At the ML-r2SCAN meta-GGA level, Sn₂Ag₂HfSc (Cmmm, No. 65) (remark: probably metallic, and in good metals electrons carry most of the heat) shows a κ_min of 0.615 W/(m K).
According to ML-r2SCAN meta-GGA, Tl₈TeSe₃O₂₄ (P321, No. 150) has a κ_min of 0.670 W/(m K).
At the ML-r2SCAN+rVV10 level, AlAuTe (Pnma, No. 62) shows a κ_min of 0.398 W/(m K).
At the ML-r2SCAN meta-GGA level, Ba4AgSn3 (Pm) (remark: probably metallic, and in good metals electrons carry most of the heat) shows a κ_min of 0.309 W/(m K).